Surrogate-model predictions

surrogate r2SCAN+rVV10 run on cubic CoSi₂(111) on top of trigonal BaZnO₂(10-10) (remark: this method failed a lab check: work of separation) finished: work of separation = 1.8 J/m²
surrogate r2SCAN+rVV10 run on hexagonal PdTe(10-10) on top of cubic Co₂MnGa(110) finished: work of separation = 2.2 J/m²
surrogate r2SCAN+rVV10 run on β-Ta₂N(0001) on top of cubic Ti₂C(111) finished: work of separation = 6.6 J/m²
surrogate r2SCAN+rVV10 run on orthorhombic Zn₂SnO₄(001) [spinel (100)] on top of pyrite-type RuSe₂(100) finished: work of separation = 0.8 J/m²
surrogate r2SCAN+rVV10 run on B2 PrMg(100) on top of rock-salt LiH(100) (remark: this method failed a lab check: work of separation) finished: work of separation = 0.7 J/m²
surrogate r2SCAN+rVV10 run on rhombohedral Y₂C(0001) on top of trigonal Hf₂N₂S(01-11) (remark: this method failed a lab check: work of separation) finished: work of separation = 1.9 J/m²
surrogate r2SCAN+rVV10 run on trigonal Sc₂C(10-10) on top of orthorhombic Cr₃C₂(001) finished: work of separation = 3.1 J/m²
surrogate r2SCAN+rVV10 run on Fm-3m Li2S(111) on F-43m InP(111)A finished: work of separation = 0.8 J/m²
surrogate r2SCAN+rVV10 run on hexagonal Mo₂GaC(10-10) on top of half-Heusler HoNiSb(110) (remark: this method failed a lab check: work of separation) finished: work of separation = 1.9 J/m²
surrogate r2SCAN+rVV10 run on cubic LaSe(100) on top of tetragonal InGaAs₂(100) [zincblende (110)] (remark: this method failed a lab check: work of separation) finished: work of separation = 1.1 J/m²
surrogate r2SCAN+rVV10 run on Fm-3m Mg2Sn(111) on R-3 BaSnF6(11-20) finished: work of separation = 0.7 J/m²
surrogate r2SCAN+rVV10 run on F-43m TmNiSb(110) on Ama2 Sr2SnS4(100) finished: work of separation = 1.1 J/m²